ML estimates for materials that may not exist

When Fe2Cr4S9 in C2 is calculated with ML-r²SCAN+U shifted to the HSE06 gap, the direct absorption edge (α = 10 μm⁻¹) is 1.55 eV.